Machine-learning estimates, not calculations

Calculations on the Ti2InN(0001) (P63/mmc)/molybdenum disilicide (001) (I4/mmm) interface with estimated r2SCAN+rVV10 yield an interfacial work of separation of 4.54 J/m².
With estimated r2SCAN+rVV10, we obtain for P-3m1 TiTe2(0001) on P3121 AlAsO4(0001) (remark: this method failed a lab check: work of separation) an interfacial work of separation of 0.26 J/m².
Calculations on the zinc fluoride (110) (P42/mnm)/barium fluoride (110) (Fm-3m) interface with estimated r2SCAN+rVV10 yield an interfacial work of separation of 0.53 J/m².
With estimated r2SCAN+rVV10, we obtain for C2/m NbTe2(10-1) on Pm-3m YbIn(100) an interfacial work of separation of 1.56 J/m².
With estimated r2SCAN+rVV10, we obtain for the LiPb(11-20) (R-3m)/AlGaN2(100) (Pmc21) [wurtzite (11-20)] interface (remark: this method failed a lab check: work of separation) an interfacial work of separation of 1.12 J/m².
With estimated r2SCAN+rVV10, we obtain for Pm-3m Sc3InN(111) on Fd-3m LaPt2(111) an interfacial work of separation of 2.89 J/m².
Calculations on P21/c Pt5Se4(001) on Pm-3m YbHg(110) with estimated r2SCAN+rVV10 yield an interfacial work of separation of 2.37 J/m².
Calculations on the LaRh2(100) (Fd-3m)/trinickel boride (011) (Pnma) interface with estimated r2SCAN+rVV10 yield an interfacial work of separation of 3.55 J/m².
With estimated r2SCAN+rVV10, we obtain for the niobium diantimonide (20-1) (C2/m)/indium(I) bromide (010) (Cmcm) interface (remark: this method failed a lab check: work of separation) an interfacial work of separation of 0.54 J/m².
Calculations on the vanadium nitride (100) (Fm-3m)/TaRuSb(100) (F-43m) interface with estimated r2SCAN+rVV10 (remark: this method failed a lab check: work of separation) yield an interfacial work of separation of 1.67 J/m².
Calculations on the Cu3Sn(100) (Pmmn)/SrCaSi(001) (Pnma) interface with estimated r2SCAN+rVV10 (remark: this method failed a lab check: work of separation) yield an interfacial work of separation of 1.55 J/m².
Calculations on Pa-3 MgTe2(110) on Fm-3m Rb2PtCl6(110) with estimated r2SCAN+rVV10 yield an interfacial work of separation of 0.28 J/m².
With estimated r2SCAN+rVV10, we obtain for the nickel nitride (10-11) (P6322)/OsAl2(101) (I4/mmm) interface (remark: this method failed a lab check: work of separation) an interfacial work of separation of 4.82 J/m².
With estimated r2SCAN+rVV10, we obtain for the HoRh(111) (Pm-3m)/neodymium oxychloride (001) (P4/nmm) interface (remark: this method failed a lab check: work of separation) an interfacial work of separation of 0.77 J/m².
With estimated r2SCAN+rVV10, we obtain for the molybdenum diboride (10-14) (R-3m)/hafnium pentatelluride (010) (Cmcm) interface an interfacial work of separation of 0.9 J/m².
Calculations on the nickel germanide (001) (Pnma)/bismuth vanadate (010) (C2/c) interface with estimated r2SCAN+rVV10 (remark: this method failed a lab check: work of separation) yield an interfacial work of separation of 0.97 J/m².
Calculations on P4/mmm SrNb4O6(001) on Ccce AuSn4(010) with estimated r2SCAN+rVV10 yield an interfacial work of separation of 0.97 J/m².
With estimated r2SCAN+rVV10, we obtain for the platinum(100) (Fm-3m)/tungsten mononitride (10-10) (P-6m2) interface an interfacial work of separation of 2.71 J/m².
Calculations on Fm-3m Rh(110) on P63mc GaN(11-20) with estimated r2SCAN+rVV10 (remark: this method failed a lab check: work of separation) yield an interfacial work of separation of 2.61 J/m².
With estimated r2SCAN+rVV10, we obtain for the zirconium tritelluride (10-1) (P21/m)/barium oxide (100) (Fm-3m) interface (remark: this method failed a lab check: work of separation) an interfacial work of separation of 0.6 J/m².
With estimated r2SCAN+rVV10, we obtain for Fm-3m Th(110) on P4/mmm MnIr(110) an interfacial work of separation of 3.6 J/m².
With estimated r2SCAN+rVV10, we obtain for I4/mmm TiGa3(112) on P6/mmm TiB2(0001) an interfacial work of separation of 4.21 J/m².
Calculations on the germanium dioxide (100) (P42/mnm)/cesium fluoride (100) (Fm-3m) interface with estimated r2SCAN+rVV10 yield an interfacial work of separation of 0.34 J/m².
With estimated r2SCAN+rVV10, we obtain for the cadmium diphosphide (100) (Pna21)/bismuth dioxide (100) (C2/c) interface an interfacial work of separation of 1.81 J/m².
With estimated r2SCAN+rVV10, we obtain for the platinum(100) (Fm-3m)/IrGe(101) (Pnma) interface an interfacial work of separation of 3.84 J/m².
With estimated r2SCAN+rVV10, we obtain for the NdZn(100) (Pm-3m)/Sb2Te2Se(0001) (R-3m) interface (remark: this method failed a lab check: work of separation) an interfacial work of separation of 1.95 J/m².
With estimated r2SCAN+rVV10, we obtain for the TiRu(110) (Pm-3m)/PdCoO2(01-12) (R-3m) interface an interfacial work of separation of 3.7 J/m².
Calculations on Cd(0001) on GaN(11−20) (wurtzite structure) with estimated r2SCAN+rVV10 (remark: this method failed its lab check) yield an interfacial work of separation of 1.03 J/m².
Calculations on the titanium digermanide (111) (Fddd)/zirconium trialuminide (001) (I4/mmm) interface with estimated r2SCAN+rVV10 yield an interfacial work of separation of 2.35 J/m².
With estimated r2SCAN+rVV10, we obtain for the LaMg(100) (Pm-3m)/Ag2ZnSiS4(010) (Pc) interface (remark: this method failed a lab check: work of separation) an interfacial work of separation of 1.85 J/m².
With estimated r2SCAN+rVV10, we obtain for Fm-3m NaI(110) on Pm-3m PbTiO3(110) an interfacial work of separation of 0.49 J/m².
Calculations on the thallium bromide (110) (Pm-3m)/zirconium triselenide (001) (P21/m) interface with estimated r2SCAN+rVV10 yield an interfacial work of separation of 0.35 J/m².